A fitted model's guesses for materials that may not exist (not simulated directly)

Calculations on Al4Ti3Mn (space group Cmmm, No. 65) with ML-r2SCAN meta-GGA (remark: without LO-TO splitting) yield a top optical phonon of 369 cm-1. Calculations on RbNaSb4F14 (space group P2) with ML-r2SCAN meta-GGA (remark: without LO-TO splitting) yield a top optical phonon of 593 cm-1. With ML-r2SCAN meta-GGA, we obtain for ZrMg50Y3 (space group P3m1, No. 156) (remark: without LO-TO splitting) a top optical phonon of 320 cm-1. Calculations on SnCo6ScN2 (space group Pnna, No. 52) with ML-r2SCAN meta-GGA (remark: without LO-TO splitting) yield a top optical phonon of 671 cm-1. With ML-r2SCAN meta-GGA, we obtain for SrGeO2 (space group Cmcm, No. 63) (remark: without LO-TO splitting) a top optical phonon of 672 cm-1. With ML-r²SCANh, we obtain for Ca3SrO4 (space group P3m1, No. 156) (remark: without LO-TO splitting) a top optical phonon of 520 cm-1. With ML-r²SCAN+U, we obtain for Cr2Sb2O11 (space group P1, No. 1) (remark: without LO-TO splitting) a top optical phonon of 1033 cm-1. With ML-r²SCAN+rVV10, we obtain for NiPt2F12 (space group P-1) (remark: without LO-TO splitting) a top optical phonon of 689 cm-1. With ML-r2SCAN meta-GGA, we obtain for KOH·H2O (space group P2_1/c, No. 14) (remark: without LO-TO splitting) a top optical phonon of 3617 cm-1. Calculations on Pd2BaS4 (space group P2_1/m, No. 11) with ML-r²SCANh (remark: without LO-TO splitting) yield a top optical phonon of 477 cm-1. Calculations on Tm2Cd3Si3S12 (space group P3, No. 143) with ML-r²SCAN+U (remark: without LO-TO splitting) yield a top optical phonon of 593 cm-1. With ML-r²SCAN+U, we obtain for V2Ni3O8 (space group P2_1/c, No. 14) (remark: without LO-TO splitting) a top optical phonon of 903 cm-1. Calculations on Ga5Cu5O10N2 (space group P2/m, No. 10) with ML-r²SCAN+U (remark: without LO-TO splitting) yield a top optical phonon of 924 cm-1. With ML-r2SCAN meta-GGA, we obtain for TiFe3N4 (space group I4/mmm, No. 139) (remark: without LO-TO splitting) a top optical phonon of 595 cm-1. Calculations on Ni7Co4Ca2P4O26 (space group P2_1/c, No. 14) with ML-r²SCAN+U (remark: without LO-TO splitting) yield a top optical phonon of 1030 cm-1. Calculations on ZnFr2F6 (space group Fm-3m, No. 225) with ML-r2SCAN meta-GGA (remark: without LO-TO splitting) yield a top optical phonon of 506 cm-1. Calculations on Bi2AlB2 (space group Cmmm) with ML-r2SCAN meta-GGA (remark: without LO-TO splitting) yield a top optical phonon of 1021 cm-1. Calculations on Sr2Mg2Nb2FeN7 (space group Cc) with ML-r2SCAN meta-GGA (remark: without LO-TO splitting) yield a top optical phonon of 858 cm-1. With ML-r²SCAN+rVV10, we obtain for InZn15LaSrS19 (space group P-1, No. 2) (remark: without LO-TO splitting) a top optical phonon of 374 cm-1. Calculations on TaYbO4 (space group Pnc2, No. 30) with ML-r2SCAN meta-GGA (remark: without LO-TO splitting) yield a top optical phonon of 820 cm-1. Calculations on Hf7Rb5KO17 (space group P-1, No. 2) with ML-r²SCANh (remark: without LO-TO splitting) yield a top optical phonon of 811 cm-1. Calculations on VCrSr2S6 (space group Fm-3m, No. 225) with ML-r²SCAN+U (remark: without LO-TO splitting) yield a top optical phonon of 398 cm-1. With ML-r2SCAN meta-GGA, we obtain for RuCr3O6 (space group C2, No. 5) (remark: without LO-TO splitting) a top optical phonon of 683 cm-1. With ML-r²SCAN+U, we obtain for Al2Zn6Ni4Se3O22 (space group Imma) (remark: without LO-TO splitting) a top optical phonon of 786 cm-1. With ML-r²SCAN+rVV10, we obtain for SnPb4TeS4 (space group R3m, No. 160) (remark: without LO-TO splitting) a top optical phonon of 201 cm-1. Calculations on Sr2Ba3Ge5Br3N9 (space group C2/c, No. 15) with ML-r2SCAN meta-GGA (remark: without LO-TO splitting) yield a top optical phonon of 859 cm-1. Calculations on NbKS2 (space group P6_3/mmc, No. 194) with ML-r2SCAN meta-GGA (remark: without LO-TO splitting) yield a top optical phonon of 415 cm-1. With ML-r2SCAN meta-GGA, we obtain for Ti2Cr2Sr (space group I4/mmm, No. 139) (remark: without LO-TO splitting) a top optical phonon of 274 cm-1. With ML-r²SCAN+rVV10, we obtain for Ca6P3N (space group R-3) (remark: without LO-TO splitting) a top optical phonon of 397 cm-1. With ML-r²SCAN+rVV10, we obtain for ZnHgMg34Se36 (space group P-3m1, No. 164) (remark: without LO-TO splitting) a top optical phonon of 327 cm-1. With ML-r²SCAN+U, we obtain for WF3 (space group C2/c, No. 15) (remark: without LO-TO splitting) a top optical phonon of 607 cm-1. Calculations on BaSrTe2O6 (space group P2_1, No. 4) with ML-r²SCAN+rVV10 (remark: without LO-TO splitting) yield a top optical phonon of 788 cm-1.